Q: What does ML-r2SCAN give for Mg3Al4Ga7Ag2Pd4 in C2/m?
A: The bulk modulus B_0 is 95 GPa.

Task: estimate the ML-HSE06 result for a missing mercury atom in mercury sulfide HgS in Pnma, no. 62 (remark: further charges may be stable).
Answer: acceptor ionization energy (0/−) 0.93 eV

Task: estimate the ML-r²SCAN with hybrid band edges result for a-Nd0.9Al0.1O1.5 on a 4H-SiC substrate (remark: a learned potential made the glass; this method failed a lab check; 4f levels left out).
Answer: electron injection barrier 0.03 eV

Task: estimate the ML-r²SCAN+rVV10 with HSE06 band edges result for MoP (10-11) on Sb2S3 (100) (remark: this method failed a lab check).
Answer: barrier height Φ_Bn 0.75 eV

Task: estimate the ML-r²SCAN with HSE06 band edges result for oxygen-site phosphorus in strontium calcium platinum oxide Sr3CaPtO6 in R-3c, no. 167 (remark: further charges may be stable).
Answer: (+/0) level relative to the valence band maximum 1.44 eV

Q: What does ML-r2SCAN give for Ga6In4La2O21Zn3 in P-1, no. 2?
A: The estimated E_g is 2.35 eV.

Task: estimate the ML model of a dielectric-dependent hybrid with spin–orbit coupling result for the interface of K0.5Na0.5Ta0.75Sb0.25O3 with KNb0.25Ta0.75O3, coherently strained to (001)-oriented PbZr0.25Sn0.75O3 (remark: this method failed a lab check).
Answer: valence band offset (K0.5Na0.5Ta0.75Sb0.25O3 relative to KTa0.75Nb0.25O3) -0.22 eV

Q: What does ML-r²SCAN and r²SCAN+rVV10 give for NpO8P2Ra in C2/c, no. 15?
A: The static k value is 10.7.

Task: estimate the ML-r²SCAN with hybrid band edges result for a-Al0.5P0.5O1.45N0.36 on a MoSe2 monolayer substrate (remark: a learned potential made the glass; this method failed a lab check).
Answer: electron injection barrier 2.19 eV

Q: What does ML-r²SCAN+rVV10 give for amorphous Ge18W8Se74 (remark: a learned potential made the glass)?
A: The ΔE_f is -0.20 eV per atom.

Q: What does ML-r²SCAN+rVV10 give for IrO2 (101) grown on SnSe (100) (Pnma) (remark: this method failed a lab check)?
A: The work of separation (WoS) is 1.17 J/m2.

Q: What does ML-r²SCAN+rVV10 give for Pt (100) grown on Te (10-10) (remark: this method failed a lab check)?
A: The work of separation (WoS) is 2.61 J/m2.